the I4/mmm TiH₂(112)/Immm RbO(011) contact was studied in ML-r2SCAN+rVV10 with HSE06 band edges (remark: this method failed a lab check), where its barrier height ΦBn equals 2.35 eV.
the Fm3̄m HfC(100)/Pnma Sb₂S₃(100) contact was studied in ML-r2SCAN+rVV10 with HSE06 band edges (remark: this method failed a lab check), where its barrier height ΦBn equals 0.55 eV.
Within ML-r2SCAN+rVV10 with HSE06 band edges, Fm-3m Ag(111) on P21/c Bi2O3(010) (remark: this method failed a lab check) is found to have a barrier height ΦBn of 0.98 eV.
Pm-3m VIr3(100) on Pnma YF3(010) was studied in ML-r2SCAN+rVV10 with HSE06 band edges (remark: this method failed a lab check), where its barrier height ΦBn equals 3.67 eV.
the P6₃/mmc Ta₂AlC(0001)/P3̄m1 La₂O₂S(0001) contact was studied in ML-r2SCAN+rVV10 with HSE06 band edges (remark: this method failed a lab check), where its barrier height ΦBn equals 0.70 eV.
the P6₃/mmc Ru(0001)/C2/c Rb₂PaF₇(111̄) contact was studied in ML-r2SCAN+rVV10 with HSE06 band edges (remark: this method failed a lab check), where its barrier height ΦBn equals 0.84 eV.
Within ML-r2SCAN+rVV10 with HSE06 band edges, Fm-3m TbAs(100) on Pnma CaH2(001) (remark: this method failed a lab check; 4f levels left out) is found to have a barrier height ΦBn of 1.63 eV.
the Pnnm Zr₂Se(100)/I4₁/a SrWO₄(112) contact was studied in ML-r2SCAN+rVV10 with HSE06 band edges (remark: this method failed a lab check), where its barrier height ΦBn equals 0.83 eV.
the C2/m CuAl(001)/Cmc2₁ Bi₂SiO₅(100) contact was studied in ML-r2SCAN+rVV10 with HSE06 band edges (remark: this method failed a lab check), where its barrier height ΦBn equals 0.92 eV.
the I4₁/amd Sn(110)/R3m GeTe(112̄0) contact was studied in ML-r2SCAN+rVV10 with HSE06 band edges (remark: this method failed a lab check), where its barrier height ΦBn equals 0.65 eV.
the Fm3̄m ThP(100)/P6₃/mmc MgMoN₂(101̄2) contact was studied in ML-r2SCAN+rVV10 with HSE06 band edges (remark: this method failed a lab check), where its barrier height ΦBn equals 1.06 eV.
I4/mcm Ta5Si3(110) on P212121 BaGeO3(001) was studied in ML-r2SCAN+rVV10 with HSE06 band edges (remark: this method failed a lab check), where its barrier height ΦBn equals 0.20 eV.